Estimated by a model fitted to DFT

{"formula": "cobalt aluminide (110)/beryllium aluminate (101) (olivine type)", "xc": "ML-r2SCAN+rVV10", "remark": "this method failed a lab check: a work of adhesion's change between two substrates", "work of separation W_sep [J/m2]": 1.4}
{"formula": "scandium monoselenide (100)/Ta2Ni(211) junction", "xc": "ML-r2SCAN+rVV10", "work of separation W_sep [J/m2]": 2.3}
{"formula": "PtCoO2(0001)/lanthanum borate (100) junction", "xc": "ML-r2SCAN+rVV10", "remark": "this method failed a lab check: work of separation", "work of separation W_sep [J/m2]": 2.4}
{"formula": "LaZn5(10-10)/tungsten disulfide (0001) junction", "xc": "ML-r2SCAN+rVV10", "remark": "this method failed a lab check: work of separation", "work of separation W_sep [J/m2]": 1}
{"formula": "titanium monoboride (001)/titanium diboride (10-11) junction", "xc": "ML-r2SCAN+rVV10", "work of separation W_sep [J/m2]": 3.8}
{"formula": "Pm-3m NdHg(110) on Pnnm PtGe2(010)", "xc": "ML-r2SCAN+rVV10", "work of separation W_sep [J/m2]": 2.1}
{"formula": "InGaAs2(100) [zincblende (110)]/zinc indium telluride (100) junction", "xc": "ML-r2SCAN+rVV10", "work of separation W_sep [J/m2]": 0.5}
{"formula": "iron platinum (101)/HoNiSb(110) junction", "xc": "ML-r2SCAN+rVV10", "remark": "this method failed a lab check: work of separation", "work of separation W_sep [J/m2]": 2.7}
{"formula": "P4/nmm TaMoN(001) on F-43m BN(111)B", "xc": "ML-r2SCAN+rVV10", "remark": "this method failed a lab check: work of separation", "work of separation W_sep [J/m2]": 1.5}
{"formula": "tin dioxide (110)/manganese(II) fluoride (100) junction", "xc": "ML-r2SCAN+rVV10", "work of separation W_sep [J/m2]": 1.1}
{"formula": "BeO2H2(101)/Te4O9(0001) junction", "xc": "ML-r2SCAN+rVV10", "work of separation W_sep [J/m2]": 0.4}
{"formula": "Cu3Au(100)/Zr5Te4(110) junction", "xc": "ML-r2SCAN+rVV10", "work of separation W_sep [J/m2]": 1.7}
{"formula": "germanium monosulfide (100)/phosphorus(010) junction", "xc": "ML-r2SCAN+rVV10", "work of separation W_sep [J/m2]": 0.4}
{"formula": "tantalum hemicarbide (0001)/neodymium oxyselenide (0001) junction", "xc": "ML-r2SCAN+rVV10", "remark": "this method failed a lab check: work of separation", "work of separation W_sep [J/m2]": 2.1}
{"formula": "thallium hexachloroplatinate (110)/manganese(II) fluoride (100) junction", "xc": "ML-r2SCAN+rVV10", "work of separation W_sep [J/m2]": 0.3}
{"formula": "Nb5Te4(100)/lanthanum zirconate (110) junction", "xc": "ML-r2SCAN+rVV10", "remark": "this method failed a lab check: work of separation", "work of separation W_sep [J/m2]": 1}
{"formula": "beryllium selenide (110)/strontium chloride (110) junction", "xc": "ML-r2SCAN+rVV10", "work of separation W_sep [J/m2]": 0.5}
{"formula": "ruthenium aluminide (100)/hexagonal gallium nitride (10-10) junction", "xc": "ML-r2SCAN+rVV10", "remark": "this method failed a lab check: work of separation", "work of separation W_sep [J/m2]": 3}
{"formula": "δ-NbN(100)/magnesium tetraboride (101) junction", "xc": "ML-r2SCAN+rVV10", "remark": "this method failed a lab check: work of separation", "work of separation W_sep [J/m2]": 2.3}
{"formula": "gold(100)/YRh2(110) junction", "xc": "ML-r2SCAN+rVV10", "work of separation W_sep [J/m2]": 3.3}
{"formula": "dimolybdenum carbide (101)/rubidium hexachlorotellurate (111) junction", "xc": "ML-r2SCAN+rVV10", "remark": "this method failed a lab check: work of separation", "work of separation W_sep [J/m2]": 1.7}
{"formula": "Fm-3m Pt(110) on Pnnm RuAs2(010)", "xc": "ML-r2SCAN+rVV10", "remark": "this method failed a lab check: work of separation", "work of separation W_sep [J/m2]": 2.9}
{"formula": "Cu(111) on La2O3(0001) (A-type sesquioxide structure)", "xc": "ML-r2SCAN+rVV10", "remark": "this method failed a lab check: a work of adhesion's change between two substrates", "work of separation W_sep [J/m2]": 0.9}
{"formula": "yttrium sesquicarbide (100)/ScRh3(100) junction", "xc": "ML-r2SCAN+rVV10", "work of separation W_sep [J/m2]": 3.6}
{"formula": "iron(110)/LaGa2(0001) junction", "xc": "ML-r2SCAN+rVV10", "work of separation W_sep [J/m2]": 3.2}
{"formula": "aluminum(110)/NiMnSb(100) junction", "xc": "ML-r2SCAN+rVV10", "work of separation W_sep [J/m2]": 3}
{"formula": "Fm-3m DyH2(111) on R-3 MgPSe3(0001)", "xc": "ML-r2SCAN+rVV10", "remark": "this method failed a lab check: work of separation", "work of separation W_sep [J/m2]": 1.1}
{"formula": "MgAu(110)/strontium telluride (100) junction", "xc": "ML-r2SCAN+rVV10", "remark": "this method failed a lab check: work of separation", "work of separation W_sep [J/m2]": 0.9}
{"formula": "yttrium(0001)/Ru-terminated ruthenium monosilicide (111) (caesium chloride type)", "xc": "ML-r2SCAN+rVV10", "remark": "this method has passed no lab check, and failed one on pairs that react", "work of separation W_sep [J/m2]": 3.9}
{"formula": "lanthanum oxyfluoride (001)/cubic zinc sulfide (110) junction", "xc": "ML-r2SCAN+rVV10", "work of separation W_sep [J/m2]": 0.9}
{"formula": "lead selenide (100)/BaAgP(10-10) junction", "xc": "ML-r2SCAN+rVV10", "work of separation W_sep [J/m2]": 0.8}
{"formula": "Ir3Si4(100)/nickel(II) sulfide (11-20) junction", "xc": "ML-r2SCAN+rVV10", "work of separation W_sep [J/m2]": 1.8}